# Machine-learning estimates for materials that may not exist (not simulated directly)

## C$_{4}$H$_{3}$N$_{3}$O in Pna2$_{1}$, #33
ML-DFT (r2SCAN) results
largest thickness coupling k2: 0.94 %

## Y$_{2}$TaPt$_{3}$Si$_{4}$ in P$\bar{4}$m2, #115
ML-DFT (r2SCAN) results
interband ε2 (2 eV): 20.1

## Cu$_{6}$Zn in I4/mmm, #139
ML-DFT (r2SCAN) results
elastic constant (C33): 183 GPa

## ReCo$_{2}$Pd$_{3}$ in P4/mmm, #123
ML-DFT (r2SCAN) results
reflectance (650 nm): 68.9 %

## Ga2Pd3O2 in I-43m
ML-DFT (r2SCAN) results
states at Fermi level: 0.231 per eV per atom

## TlSnYCl$_{6}$ in P$\bar{3}$1c, #163
ML-r²SCAN+rVV10 shifted to the HSE06 gap results
onset of direct absorption at 1 per μm: 4.58 eV

## Sc$_{3}$OSe$_{2}$ in C2/m, #12
ML-DFT (r2SCAN) results
colour CIELAB (L*): 67.4

## Ta$_{2}$Co$_{2}$GaAs in C2, #5
ML-DFT (r2SCAN) results
size of hydrostatic d: 0.20 pC/N